Surrogate-model predictions

| Compound | Method | Remark | Work of separation W_sep [J/m2] |
|---|---|---|---|
| Cu3Au(111) on BeO(11−20) (wurtzite structure) | estimated r2SCAN+rVV10 | this method failed a lab check: a work of adhesion's change between two substrates | 0.68 |
| monoclinic CuAl (001)/cubic LaSe (100) | estimated r2SCAN+rVV10 | - | 1.64 |
| fcc Cu (110)/orthorhombic ZnSb (010) | estimated r2SCAN+rVV10 | this method failed a lab check: work of separation | 1.94 |
| tetragonal Ba2ZnN2 (101)/orthorhombic Sr2Ta2O7 (010) | estimated r2SCAN+rVV10 | - | 0.69 |